Estimated by a model fitted to DFT

- HfO2 [Pca21], Cd on Hf's site next to interstitial Li: ML-estimated HSE06 binding energy (positive if they attract) (Cd_Hf(-2) + Li_i(-1) → Cd_Hf–Li_i(-3)) 0.31 eV